Surrogate-model predictions

Ta(110)/CoO-terminated PtCoO$_{2}$(01$\bar{1}$1) by estimated r2SCAN+rVV10 (remark: this method has passed no lab check, and failed one on pairs that react) → W$_{sep}$ 4.3 J/m2
Ca(001)/Mo$_{2}$N(101) by estimated r2SCAN+rVV10 (remark: this method has passed no lab check, and failed one on pairs that react) → W$_{sep}$ 2.6 J/m2
La$_{3}$TaO$_{7}$(001)/SrTa$_{2}$O$_{6}$(100) interface by estimated r2SCAN+rVV10 → W$_{sep}$ 1.4 J/m2
Im-3m Nb(110) on C2/c Y2GeO5(20-1) by estimated r2SCAN+rVV10 (remark: this method failed a lab check: work of separation) → W$_{sep}$ 2.2 J/m2
Hf(10$\bar{1}$0)/Rh(100) interface by estimated r2SCAN+rVV10 → W$_{sep}$ 6.1 J/m2
CuAu(101)/YAlO$_{3}$(010) by estimated r2SCAN+rVV10 (remark: this method failed a lab check: a work of adhesion's change between two substrates) → W$_{sep}$ 1.6 J/m2
LaTe(100)/Ti$_{3}$InN(100) interface by estimated r2SCAN+rVV10 → W$_{sep}$ 1.3 J/m2
Ag$_{3}$Sn(100)/Mo$_{3}$Ge(111) interface by estimated r2SCAN+rVV10 → W$_{sep}$ 2.9 J/m2
Cr$_{3}$C(011)/YScO$_{3}$(100) interface by estimated r2SCAN+rVV10 (remark: this method failed a lab check: work of separation) → W$_{sep}$ 2.5 J/m2
YNiSb(110)/CdZnTe$_{2}$(100) [zincblende (110)] interface by estimated r2SCAN+rVV10 → W$_{sep}$ 1.6 J/m2
Y$_{4}$C$_{5}$(010)/TbZn(110) interface by estimated r2SCAN+rVV10 → W$_{sep}$ 2.4 J/m2
I4/mcm SrS2(100) on P-3m1 La2O2S(01-11) by estimated r2SCAN+rVV10 → W$_{sep}$ 0.7 J/m2